Estimated by a model fitted to DFT

When Ce(001) on Ta3N5(110) (pseudobrookite structure) is calculated with ML-r2SCAN+rVV10 (remark: this method failed its lab check), the separation work is 2.5 J m-2.

When a film of Ce(001) on HfN(001) is calculated with ML-r2SCAN+rVV10 (remark: this method has passed no lab check, and failed one on pairs that react), the separation work is 2.4 J m-2.

We ran ML-r2SCAN+rVV10 on P63/mmc Ru(0001) on P63/mmc WS2(0001) (remark: this method failed a lab check: work of separation) and found that its ideal work of separation (W_sep) is 1.5 J m-2.

We ran ML-r2SCAN+rVV10 on the Zn2PN3(100)/hexagonal GaN(10-10) interface and found that its ideal work of separation (W_sep) is 1.5 J m-2.

We ran ML-r2SCAN+rVV10 on a film of Ru(0001) on TaN-terminated tungsten carbide-structured TaN(10−11) (remark: this method has passed no lab check, and failed one on pairs that react) and found that its separation work is 4.1 J m-2.

When the PrSF(001)/BiInO3(110) interface is calculated with ML-r2SCAN+rVV10, the ideal work of separation (W_sep) is 0.9 J m-2.

We ran ML-r2SCAN+rVV10 on P63/mmc Ta4AlC3(0001) on F-43m InP(111)B (remark: this method failed a lab check: work of separation) and found that its ideal work of separation (W_sep) is 3.5 J m-2.

When Fm-3m Li3Sb(111) on Pnnm CaCl2(110) is calculated with ML-r2SCAN+rVV10, the ideal work of separation (W_sep) is 0.4 J m-2.

When P-6m2 WN(10-10) on I-42m V3S(100) is calculated with ML-r2SCAN+rVV10, the ideal work of separation (W_sep) is 3.1 J m-2.

When the Nb3Sn(110)/triclinic HfZrO4(001) [baddeleyite (001)] interface is calculated with ML-r2SCAN+rVV10 (remark: this method failed a lab check: work of separation), the ideal work of separation (W_sep) is 2.4 J m-2.

When Zr(0001) on W2B(101) (CuAl2 structure) is calculated with ML-r2SCAN+rVV10 (remark: this method has passed no lab check, and failed one on pairs that react), the separation work is 5.2 J m-2.

We ran ML-r2SCAN+rVV10 on the CuGaSe2(101)/BaI2(001) interface and found that its ideal work of separation (W_sep) is 0.3 J m-2.

We ran ML-r2SCAN+rVV10 on the RbHoS2(10-14)/AgAlO2(10-10) interface and found that its ideal work of separation (W_sep) is 0.7 J m-2.

When the SnO(001)/MoO3(100) interface is calculated with ML-r2SCAN+rVV10, the ideal work of separation (W_sep) is 0.6 J m-2.

When the SrAg5(0001)/ZrIr3(111) interface is calculated with ML-r2SCAN+rVV10, the ideal work of separation (W_sep) is 3 J m-2.

When the TiSi2(021) [Cmcm]/Cu2ZnGeSe4(101) interface is calculated with ML-r2SCAN+rVV10 (remark: this method failed a lab check: work of separation), the ideal work of separation (W_sep) is 1.2 J m-2.

When Pa-3 PdAs2(110) on Fdd2 Y3Ge5(001) is calculated with ML-r2SCAN+rVV10, the ideal work of separation (W_sep) is 1.9 J m-2.

We ran ML-r2SCAN+rVV10 on the FeCo(110)/PdSi(111) interface and found that its ideal work of separation (W_sep) is 3.9 J m-2.

When the NbIr3(110)/LuIr2(100) interface is calculated with ML-r2SCAN+rVV10, the ideal work of separation (W_sep) is 4.7 J m-2.

When I4/mcm Pt3Ge(211) on P63mc InN(11-20) is calculated with ML-r2SCAN+rVV10 (remark: this method failed a lab check: work of separation), the ideal work of separation (W_sep) is 2.3 J m-2.

We ran ML-r2SCAN+rVV10 on the HfB12(110)/Sr2SnS4(100) interface (remark: this method failed a lab check: work of separation) and found that its ideal work of separation (W_sep) is 1.3 J m-2.

When the CrB4(001)/Fe(110) interface is calculated with ML-r2SCAN+rVV10, the ideal work of separation (W_sep) is 4.9 J m-2.

When the Fe3Al2Si4(010)/NbTe2(20-1) interface is calculated with ML-r2SCAN+rVV10, the ideal work of separation (W_sep) is 1.4 J m-2.

When the HgPo(100)/HfMo2(100) interface is calculated with ML-r2SCAN+rVV10, the ideal work of separation (W_sep) is 3.1 J m-2.